These calculated values have been blurred a little, so none is exact

Within approximate HSE06, the first-neighbour pair formed by F on the O sublattice and a vacancy on the O sublattice in θ-Al2O3 is found to have a binding energy (positive if they attract) (between neutral defects) of 1.56 eV.
Within approximate HSE06, a Hf_In substitution next to a Zn_In substitution in c-In2O3 is found to have a binding energy at E_F = the conduction band's bottom of 0.44 eV.
The 1NN complex of a single O interstitial with the O interstitial in cubic Y2O3 was studied in approximate HSE06, where its binding energy (attraction positive) for O_i(0) + O_i(+1) → O_i–O_i(+1) equals 0.02 eV.
Within approximate HSE06, a B_C substitution paired with an extra, interstitial O atom in 4H-SiC is found to have a pair binding energy for a Fermi level at mid-gap of 1.23 eV.
Within approximate HSE06, In on the Hf sublattice as a nearest neighbour of a single C atom replacing O in m-HfO2 (remark: the host may rearrange around C_O–In_Hf(+2)) is found to have a binding energy (positive if they attract) (C_O(+3) + In_Hf(-1) → C_O–In_Hf(+2)) of 1.42 eV.
A B atom occupying an Al site paired with a Zr_Al substitution in wurtzite AlN was studied in approximate HSE06, where its fixed-charge binding energy (q = +1) equals 0.67 eV.
Within approximate HSE06, the V_Ge-F_i complex in germanium is found to have a pair binding energy at total charge -2 of 1.24 eV.
A Hf atom occupying a La site next to Hf on the La site in hexagonal La2O3 was studied in approximate HSE06, where its binding energy of the pair in charge state 0 equals 0.9 eV.
Within approximate HSE06, F substituting for O immediately neighbouring F occupying one O site in crystalline InGaZnO4, with Ga and Zn ordered in rows is found to have a stabilization energy of the pair in F_O(+1) + F_O(+1) → F_O–F_O(+2) of 0 eV.
Within approximate HSE06, Mg in place of one B atom next to a vacancy on the B site in hexagonal BN (remark: Mg_B–v_B(-2) may not be converged; Mg_B–v_B can rearrange into a lower defect; v_B can rearrange into a lower defect) is found to have a binding energy (positive if they attract) (Mg_B(-1) + v_B(-1) → Mg_B–v_B(-2)) of 1.84 eV.
Within approximate HSE06, a single La atom replacing Hf immediately neighbouring substitutional Mg on the Hf site in HfZrO4 (space group Pc) (an ordered alloy) (remark: the host may rearrange around La_Hf–Mg_Hf(+2); the host may rearrange around La_Hf(+1); the host may rearrange around Mg_Hf(+1); a lower state of Mg_Hf(+1) may be missing) is found to have a reaction energy gain for La_Hf(+1) + Mg_Hf(+1) → La_Hf–Mg_Hf(+2) of 0.7 eV.
Within approximate HSE06, the Ge_Zr-Si_Zr pair in monoclinic ZrO2 (space group P21/c) is found to have a pair binding energy at total charge -2 of 0.47 eV.
Within approximate HSE06, the Al_Si-La_Zr complex in zircon, ZrSiO4 (remark: the host may rearrange around Al_Si–La_Zr(+1)) is found to have a binding energy of the +1 complex of 0.23 eV.
O on N's site next to a vacancy of N in orthorhombic Si2N2O was studied in approximate HSE06 (remark: v_N can rearrange into a lower defect), where its binding energy (attraction positive) for O_N(+1) + v_N(-1) → O_N–v_N(0) equals 1.98 eV.
Within approximate HSE06, a vacancy of Zn next to a vacancy of Zn in wurtzite ZnO (remark: the host may rearrange around v_Zn–v_Zn(-1)) is found to have a binding energy when E_F lies at mid-gap of 1.17 eV.
Interstitial H in the first coordination shell of a single Li atom replacing Zn in zinc-blende ZnSe (space group F-43m) was studied in approximate HSE06, where its pair binding energy for a Fermi level at the valence band's top equals 0.82 eV.